Task: estimate the ML-r²SCAN+U result for NiO6SrW (space group P312).
Answer: highest longitudinal phonon frequency at gamma 771 cm-1